Surrogate-model predictions

We ran ML-estimated r2SCAN+rVV10 on I41/amd WB(001) on Pnma Mg2SiO4(100) (remark: this method failed a lab check: work of separation) and found that its work of separation is 0.96 J/m².

We ran ML-estimated r2SCAN+rVV10 on palladium ditelluride (0001) [P-3m1] on BaMg2Sb2(0001) [P-3m1] (remark: this method failed a lab check: work of separation) and found that its work of separation is 0.65 J/m².

We ran ML-estimated r2SCAN+rVV10 on BaPd(010) [Cmcm] on RuGa2(010) [Fddd] (remark: this method failed a lab check: work of separation) and found that its work of separation is 1.73 J/m².

We ran ML-estimated r2SCAN+rVV10 on tin telluride (111) [Fm-3m] on Mg4Ta2O9(0001) [P-3c1] and found that its work of separation is 0.41 J/m².

We ran ML-estimated r2SCAN+rVV10 on CuAu(101) [P4/mmm] on silver(110) [Fm-3m] and found that its work of separation is 2.2 J/m².

We ran ML-estimated r2SCAN+rVV10 on NdHg(110) [Pm-3m] on Ba3P2O8(0001) [R-3m] (remark: this method failed a lab check: work of separation) and found that its work of separation is 0.58 J/m².

We ran ML-estimated r2SCAN+rVV10 on HfSiS(001) [P4/nmm] on holmium monotelluride (100) [Fm-3m] and found that its work of separation is 0.66 J/m².

We ran ML-estimated r2SCAN+rVV10 on germanium dioxide (110) [P42/mnm] on strontium hydride (011) [Pnma] and found that its work of separation is 1.69 J/m².

We ran ML-estimated r2SCAN+rVV10 on Cmc21 MoP2(010) on Pnnm RuAs2(010) (remark: this method failed a lab check: work of separation) and found that its work of separation is 1.49 J/m².

We ran ML-estimated r2SCAN+rVV10 on P6/mmm HfB2(10-11) on P63/mmc Pr(0001) and found that its work of separation is 2.84 J/m².

We ran ML-estimated r2SCAN+rVV10 on P3112 V6C5(0001) on F-43m CdSe(111)A (remark: this method failed a lab check: work of separation) and found that its work of separation is 1.79 J/m².

When P-62m Pd2Si(10-10) on R-3m MgCN2(01-12) is calculated with ML-estimated r2SCAN+rVV10 (remark: this method failed a lab check: work of separation), the work of separation is 0.61 J/m².

We ran ML-estimated r2SCAN+rVV10 on P-3m1 Tm2O2S(0001) on Fm-3m Rb2PbCl6(111) and found that its work of separation is 0.44 J/m².

We ran ML-estimated r2SCAN+rVV10 on Cmcm HfSi2(021) on P63/mcm Zr5Al3C(10-10) and found that its work of separation is 3.19 J/m².

When Mo3B2(100) [P4/mbm] on gold(111) [Fm-3m] is calculated with ML-estimated r2SCAN+rVV10, the work of separation is 3.23 J/m².

We ran ML-estimated r2SCAN+rVV10 on the strontium oxide (001) (rock salt structure)/thallium(0001) interface (remark: this method failed a lab check: a work of adhesion's change between two substrates) and found that its work of separation is 0.56 J/m².

We ran ML-estimated r2SCAN+rVV10 on titanium disilicide (001) [Fddd] on cadmium sulfide (0001)B [P63mc] (remark: this method failed a lab check: work of separation) and found that its work of separation is 1.35 J/m².

When tin(100) [I41/amd] on silicon nitride (11-20) [P63/m] is calculated with ML-estimated r2SCAN+rVV10 (remark: this method failed a lab check: work of separation), the work of separation is 1.94 J/m².

When potassium aurate (001) [Pmmm] on strontium nitride iodide (0001) [R-3m] is calculated with ML-estimated r2SCAN+rVV10, the work of separation is 0.22 J/m².

When lanthanum fluorosulfide (001) [P4/nmm] on ruthenium diphosphide (101) [Pnnm] is calculated with ML-estimated r2SCAN+rVV10, the work of separation is 1.29 J/m².

When holmium monosulfide (100) [Fm-3m] on zinc silicon arsenide (100) [I-42d] is calculated with ML-estimated r2SCAN+rVV10 (remark: this method failed a lab check: work of separation), the work of separation is 0.89 J/m².

When ruthenium aluminide (111) [Pm-3m] on hafnium disilicide (010) [Cmcm] is calculated with ML-estimated r2SCAN+rVV10, the work of separation is 5.81 J/m².

We ran ML-estimated r2SCAN+rVV10 on the cobalt disilicide (110) (fluorite structure)/rhenium(0001) interface (remark: this method has passed no lab check, and failed one on pairs that react) and found that its work of separation is 4.59 J/m².

When CoPt(101) [P4/mmm] on yttrium nitride (100) [Fm-3m] is calculated with ML-estimated r2SCAN+rVV10 (remark: this method failed a lab check: work of separation), the work of separation is 1.61 J/m².